{"formula": "Cd(0001) on ThO2(110) (fluorite structure)", "xc": "ML-r2SCAN+rVV10 with HSE06 band edges", "electron injection barrier [eV]": 2.90}
{"formula": "Ca-ended orthorhombic perovskite-type CaSnO3(010) with a Zr(0001) overlayer", "xc": "ML-r2SCAN+rVV10 with HSE06 band edges", "electron injection barrier [eV]": -0.02}
{"formula": "rhombohedral perovskite-type LaAlO3(11−20) with a Ni(111) overlayer", "xc": "ML-r2SCAN+rVV10 with HSE06 band edges", "electron injection barrier [eV]": 1.67}
{"formula": "scheelite-type CaWO4(112) with a Fe(110) overlayer", "xc": "ML-r2SCAN+rVV10 with HSE06 band edges", "electron injection barrier [eV]": 1.21}
{"formula": "scheelite-type CaMoO4(112) with a Cu(001) overlayer", "xc": "ML-r2SCAN+rVV10 with HSE06 band edges", "electron injection barrier [eV]": 0.63}
{"formula": "scheelite-type BaWO4(001) with a CuAu(101) overlayer", "xc": "ML-r2SCAN+rVV10 with HSE06 band edges", "electron injection barrier [eV]": 2.45}
{"formula": "wurtzite-type GaN(10−10) with a Zn(0001) overlayer", "xc": "ML-r2SCAN+rVV10 with HSE06 band edges", "electron injection barrier [eV]": 1.17}
{"formula": "A-type sesquioxide-type La2O3(0001) with a CuAu(101) overlayer", "xc": "ML-r2SCAN+rVV10 with HSE06 band edges", "electron injection barrier [eV]": 2.65}